Provenance: each value below was estimated by a machine-learned model emulating the named method, and none was calculated or measured. Some random noise has been added.

Estimated r²SCAN | Au(111) deposited over 1.2e15 boron atoms per square centimetre on NbSi2(11-21) (remark: not checked against measurements) | relaxed interfacial work of separation | about 1.28 J/m²
For C on Ge's site next to interstitial Mn in zinc-blende SiGe (F-43m, an ordered alloy), the estimated HSE06 binding energy (positive means attraction) for neutral pair from neutral constituents is 0.4 eV.
Note that the estimated HSE06 binding energy of the complex (neutral pair from neutral constituents, energy cost of separating the pair) for silver in an interstitial position paired with copper in an interstitial position in cubic boron nitride (F-43m) is 1.98 eV.
At the estimated HSE06 level, the binding energy (positive if they attract) (between neutral defects) for C at an interstitial site adjacent to a S vacancy (C(i)–V(S)) in 2H-molybdenum disulfide (P63/mmc) is about 2.62 eV.
Turning to a defect pair of a Zn-site vacancy and N in an interstitial position in zinc-blende ZnS, the estimated HSE06 association energy (neutral pair from neutral constituents, energy released on pairing) amounts to about 2.2 eV.
Next is the Bi(Ge)–S(Ge) center in germanium, where estimated HSE06 puts the complex binding energy for neutral defects (positive means attraction) at about 1.3 eV.
Using estimated r²SCAN, we find that the segregation energy (dopant energy at the best interface site minus that inside the semiconductor) for an interface between NbGe2 and Si(110) containing an interstitial nitrogen atom (remark: an idealized interface) is -1.54 eV.
The estimated r²SCAN prediction for the segregation energy of an extra niobium atom between lattice sites at the buried interface of NiGe (MnP type)-covered Si(111) (remark: an idealized interface) is -1.86 eV.
Entry for the complex formed when an interstitial zinc atom joins a monovacancy with two N substituted in its first shell in diamond-cubic Ge (Fd-3m) (remark: all defects neutral): estimated HSE06 binding energy of the added interstitial = 3.86 eV.
